Ca3In2CoSiP7 (Pnma)
functional: ML-r²SCAN
Debye temperature from the mean phonon frequency: 422 K

Rh2OsSi (Fm-3m)
functional: ML-r²SCAN
Debye temperature from the mean phonon frequency: 357 K

monoclinic Hf2NbVCr2Se8 (Cm, No. 8)
functional: ML-r²SCAN
Debye temperature from the mean phonon frequency: 309 K

cubic ErNi4Ag (F-43m, No. 216)
functional: ML-r²SCAN
Debye temperature from the mean phonon frequency: 317 K

K2Eu2MnPdO6 (I4)
functional: ML-r²SCAN
Debye temperature from the mean phonon frequency: 491 K

tetragonal Fe3Ag (P4/mmm, No. 123)
functional: ML-r²SCAN
Debye temperature from the mean phonon frequency: 346 K

trigonal FeCo4NiGe2Au (P-3m1, No. 164)
functional: ML-r²SCAN
Debye temperature from the mean phonon frequency: 348 K

orthorhombic NaCaSiP2 (Pmna, No. 53)
functional: ML-r²SCAN
Debye temperature from the mean phonon frequency: 440 K

cubic K2LiAlF6 (Fm-3m, No. 225)
functional: ML-r²SCAN
Debye temperature from the mean phonon frequency: 547 K

tetragonal ZnCu2F6 (P4_2/mnm, No. 136)
functional: ML-r2SCAN+U
Debye temperature from the mean phonon frequency: 495 K

triclinic C10H8GeN6O4S2 (P-1, No. 2)
functional: ML-r2SCAN+rVV10
Debye temperature from the mean phonon frequency: 1776 K

Ca4FeH6 (R-3c)
functional: ML-r²SCAN
Debye temperature from the mean phonon frequency: 1081 K